Estimates, from a fitted model

Columns: ML-estimated thermal conductivity [W/(m K)]; ML-estimated melting temperature T_m [K]; ML-estimated atomic volume [Å³]; ML-estimated Debye characteristic temperature [K]
Cd₃TmP₃, 2.82, 1301, 22.5, 270
InGeO3, 17.0, 1744, 13.83, 410
BaGeCu₂Te₄, 1.04, 1057, 29.6, 190
Cd₀.₈₈Ba₀.₁₂Te, 0.92, 1238, 33.8, 150
Pt5AuF13, 2.02, 835, 14.02, 190
Rb8Be2ReTe2Cl24, 0.51, 688, 29.1, 150
Sc₀.₉₈Yb₀.₀₂BO₃, 20.5, 1926, 10.08, 710
ordered Ba₀.₅Ca₀.₅HfO₃, 3.62, 2865, 13.78, 490
Ga₂Rb₄O₅ (C2/c), 1.58, 1245, 18.71, 260
Ga₀.₇₈In₀.₂₂P, 20.0, 1468, 21.4, 400
Gd₂.₉₈Pb₀.₀₂Fe₅O₁₂ (Ia3̄d), 4.77, 1877, 12.09, 500
Nd₀.₁₂Sc₁.₈₈O₃, 7.3, 2535, 12.04, 660
InTl₇Sb₂S₁₀, 0.401, 741, 27.3, 140
Li₅CsTe₃ (P4₂/mnm), 1.56, 1173, 27.6, 210
O1.15P0.85, 4.76, 510, 15.48, 300
GaInSe₃, 1.05, 1125, 26.5, 200
YbAg3, 60, 1075, 20.4, 190
SrFPbBiS₂.₈₂O₀.₁₈, 0.86, 1164, 23.4, 210
TmSbCo, 2.38, 1701, 19.69, 270
GaSb0.53As0.47, 12.2, 1131, 25.4, 300
O₃PtSr₂, 3.73, 2066, 15.16, 380
Na₀.₇₁CoO₁.₉₈Al₀.₀₂, 7.1, 1447, 10.47, 450
Na₀.₀₁Li₀.₉₉F, 10.6, 1078, 8.28, 700
LaRbTi2O6, 2.10, 1880, 12.78, 480
SnCrTe₃ (R3̄), 1.22, 1007, 28.9, 180
FeGa₂Zn₄S₈, 3.15, 1467, 20.2, 330
AgMnGeSbO₃, 1.14, 1146, 16.47, 250
MgSiN2Gd0.02O0.0045S0.0255 (Pna21), 16.4, 2166, 10.86, 860
AgScSe₂, 1.08, 1408, 22.1, 220
ZrSi₀.₉₉C₀.₀₁O, 18.0, 2088, 13.62, 610
In₀.₈₇Sn₀.₁₃, 49.9, 410, 26.2, 110
Tm₀.₅₇₆In₀.₃₈₄Te, 0.86, 1469, 32.3, 170